This document contains no calculations or measurements, only machine-learned estimates of what each named method would give. Some random noise has been added.

When hafnon, HfSiO4 containing one P atom in place of a host Si atom and the Fe interstitial as nearest neighbours is treated with ML-HSE06, the neutral-pair binding energy (positive when the pair is more stable than its separate neutral parts) is 0.6 eV.
Using ML-HSE06, we find that the defect binding energy (pair and separate parts all uncharged, positive means bound) for one Al atom in place of a host Mo atom paired with the Br-on-Se substitution at nearest-neighbour distance in monolayer MoSe2 is 2.15 eV.
Our ML-HSE06 estimate of the binding energy (cost of moving the two defects far apart, all species neutral) for Cu at an interstitial site paired with an extra Ti atom between lattice sites at nearest-neighbour distance in ZrSiO4 is -0.47 eV.
Result for a single Ge atom replacing Ce and Si at a site normally held by O in adjacent positions in the CeO2 (Fm-3m) lattice, ML-HSE06 level, pair dissociation energy (energy needed to split the neutral pair into isolated neutral defects): 5.09 eV.
Checked the ML-HSE06 neutral-pair binding energy for a pair of adjacent defects in BN (F-43m) comprising a single Cd atom replacing B and the Hf interstitial and got 4.6 eV.
Entry for zinc-blende ZnTe containing Bi occupying one Te site and an interstitial Al atom as nearest neighbours: ML-HSE06 neutral-state binding energy = 2.32 eV.
Density functional theory with ML-HSE06 puts the neutral-pair binding energy (positive when the pair is more stable than its separate neutral parts) for one Zr atom in place of a host Mo atom immediately neighbouring vanadium at an interstitial site in bulk 2H-MoS2 at about 1.8 eV.
Q: What is the ML-HSE06 defect binding energy (pair and separate parts all uncharged, positive means bound) for a single Fe atom replacing W directly beside an adsorbed vanadium atom in monolayer WS2? A: 3.7 eV.
ML-HSE06 predicts the binding energy (neutral pair relative to its separate neutral parts, positive if bound) for interstitial Ta paired with Na substituting for Y at nearest-neighbour distance in bixbyite Y2O3 to be 6.5 eV.
Entry for the 1NN complex of substitutional Be on the Si site with the Bi_N substitutional defect in β-Si3N4: ML-HSE06 pair binding energy (neutral charge states, negative if unbound) = 4.5 eV.
The ML-HSE06 data give the binding energy (drop in energy from two distant neutral defects to one neutral pair) for the S adatom and the Co adatom on neighbouring sites in monolayer MoS2 as 2.7 eV.
Evaluating the pair binding strength (energy by which the neutral pair lies below its separate neutral constituents) for the Cu adatom adjacent to H substituting for S in monolayer WS2 with ML-HSE06 gives about 1.6 eV.
According to ML-HSE06, the pair dissociation energy (energy needed to split the neutral pair into isolated neutral defects) for the H_N substitutional defect directly beside a single S interstitial in β-Si3N4 equals about 4.2 eV.
Density functional theory with ML-HSE06 puts the pair dissociation energy (energy needed to split the neutral pair into isolated neutral defects) for one Fe atom in place of a host Zr atom immediately neighbouring a single O vacancy in Hf0.5Zr0.5O2 in hafnia's polar orthorhombic form, with Hf and Zr in alternate (001) planes at 4.12 eV.
When the first-neighbour pair formed by As at a site normally held by W and a vacancy left by a missing S atom in WS2 (P63/mmc) is treated with ML-HSE06, the neutral complex binding energy is 1.28 eV.
With exchange and correlation described by ML-HSE06, the association energy (energy released on pairing, with all species neutral) for the nearest-neighbour configuration of one Cu atom in an interstitial position and an extra Ru atom between lattice sites in ZnS (F-43m) is about 0.5 eV.
